Output of a DFT surrogate for materials that may not exist

Calculations on amorphous Fe52Co25B15Hf8 with ML-DFT-r2SCAN (remark: a learned potential made the glass) yield a gravimetric density of 8.71 g cm⁻³. With ML-DFT-r2SCAN, we obtain for BaSr3Cu (space group Pm-3m) an electrical resistivity at 300 K of 37.9 uOhm cm. With ML-DFT-r2SCAN, we obtain for ZnNi$_{5}$(001) surface (space group Pmmn, orthorhombic) an E$_{surf}$ of 2.06 J/m^2. Calculations on Ta$_{2}$B$_{2}$P(0001) surface (space group P$\bar{6}$m2, hexagonal) with ML-DFT-r2SCAN yield an electron work function of 5.60 eV. Calculations on Im$\bar{3}$m Na(110)/P2$_{1}$/m HfTe$_{3}$(001) with ML-r²SCAN+rVV10 (remark: this method failed a lab check) yield a work of interfacial separation of 1.03 J/m^2. Calculations on Na4BiMn5Te10 (space group C2/m) with ML-r²SCAN+rVV10 yield a formation energy from the elements of -0.67 eV/atom. Calculations on the SrZr$_{0.75}$Hf$_{0.25}$O$_{3}$/Ba$_{0.5}$Sr$_{0.5}$TiO$_{3}$ interface, strained to LaAl$_{0.75}$Sc$_{0.25}$O$_{3}$ (001) with an ML model of a dielectric-dependent hybrid + spin-orbit coupling (remark: this method failed a lab check) yield a VBO (first layer − the second layer) of -0.74 eV. Calculations on CaAg$_{2}$GeTe$_{4}$ (space group I$\bar{4}$, tetragonal) with ML-r²SCAN+rVV10 yield a Tr(κ$_{L}$)/3 of the isotopically pure material at 300 K (BTE, r2SCAN functional) of 0.36 W m⁻¹ K⁻¹. With ML-r²SCAN+U, we obtain for MnZnCs$_{2}$F$_{6}$ (space group Fm$\bar{3}$m, cubic) a K$_{0}$ of 71 GPa. With ML-DFT-r2SCAN, we obtain for PtRh$_{2}$B$_{2}$ (space group Cc, monoclinic) a K$_{0}$ of 240 GPa. With ML-r²SCAN+rVV10, we obtain for amorphous Te58Si27Ga15 oxide (remark: a learned potential made the glass) a Young's modulus (Y) of 51.1 GPa. Calculations on the YVO$_{4}$(110)/Cu(111) interface with ML-r²SCAN+rVV10 (remark: this method failed a lab check) yield a work of separation (WoS) of 0.71 J/m^2.